# Approximate values from a learned model

Ca₂Rh₄InB₃ in #115; ML-r2SCAN meta-GGA; RMS Fermi velocity: 4.7 ×10⁵ m/s
KNaHf₂SnSe₆ in #9; ML-r²SCAN+rVV10 shifted to the HSE06 gap; E_onset (direct absorption, α = 1/μm): 2.0 eV
Sr₁₀Zn₃Cu₂Sb₅As₅ in #36, absolute temperature 300 K; ML-r²SCAN+rVV10; heat-capacity-weighted relative anharmonic linewidth (% of phonon frequency): 1.9
Cs₂RuCl₄F₂ in #12; ML-r²SCAN+rVV10 shifted to the HSE06 gap; birefringence in the long-wavelength limit: 0.13
YAg₄Sn₂ in #65; ML-r2SCAN meta-GGA; ρλ along the most favorable axis: 14 ×10⁻¹⁶ Ω m²
S4At2O15 in P1, Cl on O's site, in the growth that favours it most; ML-r²SCAN with HSE06 band edges (remark: further charges may be stable); E_form at the VBM (q = 0): 2.2 eV
ScAuGe in P-62m; ML-r2SCAN meta-GGA; interconnect figure of merit ρλ: 83 ×10⁻¹⁶ Ω m²
Rb2PdBr6 in Fm-3m, (331) surface, from the bulk band edges; ML-r²SCAN+rVV10; E_vac − E_CBM: 6.2 eV
Cu2ZrO5 in I4/mcm; ML-r2SCAN meta-GGA; net magnetization: 0.00 μB/atom
K₃BP₂ in #15; ML-r²SCAN+rVV10; energy separation between the two lowest conduction bands: 0.3 eV
Sc₃MnPd₁₂ in #123; ML-r2SCAN meta-GGA; T_D derived from the average phonon frequency: 280 K
SrAl₁₁Fe₅RuW in #139; ML-r2SCAN meta-GGA; net magnetization: 0.18 T
Ba₂Y₆Zn₂Ga₁₂Pt₃ in #25; ML-r2SCAN meta-GGA; ε″ (interband, 3 eV): 13
erbium oxysulfide in #164; ML-r2SCAN meta-GGA; energy separation between the two highest valence bands: 0.00 eV
Ta₂AlC(0001) deposited on NbO(100), fit 4; ML-r²SCAN+rVV10; ΔΦ (film relative to the substrate): 1.8 eV
AmOI in #129; ML-r2SCAN meta-GGA; bulk modulus B: 23 GPa